Machine-learning estimates, not calculations

ML-estimated HSE06 predicts that hafnium-site lutetium next to chromium in an interstitial position (Lu_{Hf}–Cr_{i}) in monoclinic HfO2 (remark: shallow levels aren't counted) has a (2-/3-) level relative to the valence band maximum of 5.67 eV.
ML-predicted HSE06 predicts that gallium-site beryllium next to gallium-site rhenium (Be_{Ga}–Re_{Ga}) in zinc-blende GaAs (F-43m) (remark: shallow levels aren't counted) has an acceptor ionization energy (0/-) of 0.9 eV.
ML-HSE06 predicts that calcium-site hafnium next to calcium-site yttrium (Hf_{Ca}–Y_{Ca}) in cubic calcium fluoride (CaF2) (Fm-3m) (remark: shallow levels aren't counted) has a (2+/+) level relative to the valence band maximum of 7.45 eV.
estimated HSE06 predicts that carbon-site magnesium next to carbon-site sulfur (Mg_{C}–S_{C}) in 4H-SiC (P6_3mc) (remark: shallow levels aren't counted) has a (2+/+) level relative to the valence band maximum of 0.84 eV.